Neural-network predictions for possibly hypothetical materials (not simulated directly).

With ML-RPBE, we obtain for the (130) surface of Au2Pt3Ga2 (space group Ibam) a carbon adsorption energy calculated with the RPBE functional of 3.1 eV.

With ML-RPBE, we obtain for a (023)-oriented Sr3Bi2O surface (space group Cmcm) a chlorine adsorption energy calculated with the RPBE functional of -2.0 eV.

With ML-r²SCAN, we obtain for the (001) surface of RhIr2Au3Be4 (space group Amm2) an energy of adsorption of CO (r²SCAN meta-GGA) of -2.0 eV.

Calculations on a (-111)-oriented Ba5Hf2S11 surface (space group P-1) with ML-r²SCAN yield an energy of adsorption of HCOO (r²SCAN meta-GGA) of -1.5 eV.

Calculations on a (110)-oriented V8Al surface (space group I4/mmm) with ML-RPBE yield a ΔE_OH* (RPBE) of -1.7 eV.

With an ML model of the study of adsorption in HSE06 (starting from r2SCAN's structures), we obtain for a (102)-oriented Sr3CdGe2 surface (space group P2_1/c) a DFT-HSE06 adsorption energy of atomic sulfur of -2.2 eV.

With ML-RPBE, we obtain for a (001)-oriented SmRhGe surface (space group Pnma) a nitrogen adsorption energy calculated with the RPBE functional of -0.4 eV.

Calculations on a (001)-oriented V4GeC4 surface (space group I4/m) with ML-RPBE yield an oxygen adsorption energy calculated with the RPBE functional of -0.2 eV.

Calculations on a (110)-oriented Li2ZnCuAg12Au2 surface (space group I4/mmm) with ML-RPBE yield an oxygen adsorption energy calculated with the RPBE functional of 0.9 eV.

With an ML model of the study of adsorption in HSE06+D4 (starting from r2SCAN's structures), we obtain for a (001)-oriented Rb5GeAs3 surface (space group Pnma) an energy of adsorption of sulfur from D4-corrected HSE06 of -1.3 eV.

With ML-r²SCAN, we obtain for a (100)-oriented Y2Zn surface (space group Pnma) an energy of adsorption of OH (r²SCAN meta-GGA) of -2.8 eV.

Calculations on a (10-11)-oriented TiW4C5 surface (space group R-3m) with ML-r²SCAN yield a ΔE_S* (r2SCAN) of -2.9 eV.

With ML-RPBE, we obtain for a (100)-oriented ScTi3O surface (space group Pm-3m) a nitrogen adsorption energy calculated with the RPBE functional of -3.5 eV.

With an ML model of the study of adsorption in HSE06+D4 (starting from r2SCAN's structures), we obtain for a (0001)-oriented Ru2Sm2Zn15 surface (space group R-3m) an energy of adsorption of chlorine from D4-corrected HSE06 of -2.1 eV.

With an ML model of the study of adsorption in HSE06 (starting from r2SCAN's structures), we obtain for a (0001)-oriented Ti2ZnN surface (space group R-3m) a DFT-HSE06 adsorption energy of atomic oxygen of -2.3 eV.

Calculations on the (101) surface of ScPdSi (space group Pnma) with ML-RPBE yield a ΔE_COOH* (RPBE) of -1.5 eV.